Rough figures, taken from calculations and perturbed at random

With approximate hybrid DFT (HSE06), we obtain for diffusion of Ga-site In via Ga vacancies in GaSb (gallium antimonide) (q = -3) a migration barrier (in all three dimensions) of 1.76 eV.
Calculations on Ge hopping between interstitial positions in rutile SnO2 (q = +4) with approximate DFT (r2SCAN) yield a migration barrier (along [0 0 1]) of 0.19 eV.
With approximate DFT (r2SCAN), we obtain for diffusion of Ti-site Ge via Ti vacancies in hcp Ti a migration barrier (within the (0 0 1) plane) of 0.41 eV.
With approximate DFT (r2SCAN), we obtain for W migration by the interstitial mechanism in SiC (P63mc) (4H, charge 0) a migration barrier (within the (0 0 1) plane) of 2.9 eV.
Calculations on Ar hopping between interstitial positions in bulk 2H-WSe2 (q = 0) with approximate DFT (r2SCAN) (remark: r2SCAN's barrier changed by -0.32 eV from the smaller supercell to the larger, so it may not be converged in the cell's size) yield a migration barrier (within the (0 0 1) plane) of 1.76 eV.
Calculations on diffusion of O-site C via O vacancies in rhombohedral LiTaO3 (q = 0) with approximate DFT (r2SCAN) (remark: The lowest form's or the saddle's largest moves, in the smaller cell and then in HSE06, add up to over 0.8 Å, so HSE06's value is less sure) yield a migration barrier (within the (0 0 1) plane) of 1.85 eV.
With approximate DFT (r2SCAN), we obtain for Ru hopping between interstitial positions in bixbyite Y2O3 (q = +2) (remark: At the highest saddle the closed shell isn't the lowest electronic state; If the spin changes on the way, to 2 unpaired electrons, the barrier in r2SCAN could be as low as 3.00 eV; If the spin changes on the way, to 2 unpaired electrons, the barrier in HSE06 could be as low as 3.08 eV; If the spin changes on the way, to 4 unpaired electrons, the barrier in r2SCAN in the smaller cell could be as low as 3.35 eV) a migration barrier (in all three dimensions) of 3.33 eV.
Calculations on In hopping between interstitial positions in ZnSe (zinc selenide) (q = +1) with approximate hybrid DFT (HSE06) yield a migration barrier (in all three dimensions) of 0.35 eV.